Estimated by a model fitted to DFT

[ML-estimated r2SCAN+rVV10] cubic LaPt2(110) grown on hexagonal Tc(0001): work per unit area to separate the interface into two free surfaces = 3.46 J m⁻²
[ML-estimated r2SCAN+rVV10] Fd-3m C(111) on F-43m ZnS(111)A: work per unit area to separate the interface into two free surfaces = 1.97 J m⁻²
[ML-estimated r2SCAN+rVV10] cubic LiI(110) grown on orthorhombic SrIn2O4(100): work per unit area to separate the interface into two free surfaces = 1.21 J m⁻²
[ML-estimated r2SCAN+rVV10] hexagonal MgB2(10-11) grown on tetragonal OsAl2(001) (remark: this method failed a lab check: work of separation): work per unit area to separate the interface into two free surfaces = 2.32 J m⁻²
[ML-estimated r2SCAN+rVV10] cubic YRh2(111) grown on rhombohedral Y2C(0001): work per unit area to separate the interface into two free surfaces = 2.42 J m⁻²
[ML-estimated r2SCAN+rVV10] tetragonal Hf5Te4(110) grown on rhombohedral Sb(0001): work per unit area to separate the interface into two free surfaces = 0.54 J m⁻²
[ML-estimated r2SCAN+rVV10] hexagonal Ru7B3(10-10) grown on rhombohedral Y2C(10-14): work per unit area to separate the interface into two free surfaces = 3.82 J m⁻²
[ML-estimated r2SCAN+rVV10] Pm-3m LiTl(110) on R-3c Al2O3(01-12) (remark: this method failed a lab check: work of separation): work per unit area to separate the interface into two free surfaces = 1.25 J m⁻²
[ML-estimated r2SCAN+rVV10] cubic TaC(100) grown on tetragonal ZnSnSb2(100) (remark: this method failed a lab check: work of separation): work per unit area to separate the interface into two free surfaces = 0.67 J m⁻²
[ML-estimated r2SCAN+rVV10] hexagonal Co(0001) grown on orthorhombic Rb2S3(110) (remark: this method failed a lab check: work of separation): work per unit area to separate the interface into two free surfaces = 1.03 J m⁻²
[ML-estimated r2SCAN+rVV10] R-3m AgScO2(01-12) on I-42d AgInSe2(101): work per unit area to separate the interface into two free surfaces = 0.88 J m⁻²
[ML-estimated r2SCAN+rVV10] Ta-ended TaB2(0001) covered by K(110) (remark: this method has passed no lab check, and failed one on pairs that react): reversible work per unit area to separate the interface into two free surfaces = 0.87 J m⁻²
[ML-estimated r2SCAN+rVV10] Pbcn Mo2C(101) on Pnma Ca3AsN(110) (remark: this method failed a lab check: work of separation): work per unit area to separate the interface into two free surfaces = 2.18 J m⁻²
[ML-estimated r2SCAN+rVV10] hexagonal ScB2(0001) grown on hexagonal La(0001): work per unit area to separate the interface into two free surfaces = 4.18 J m⁻²
[ML-estimated r2SCAN+rVV10] tetragonal Sn(100) grown on orthorhombic Fe3Al2Si4(001): work per unit area to separate the interface into two free surfaces = 2.22 J m⁻²
[ML-estimated r2SCAN+rVV10] orthorhombic Ru2Si(010) grown on cubic Au(110): work per unit area to separate the interface into two free surfaces = 2.86 J m⁻²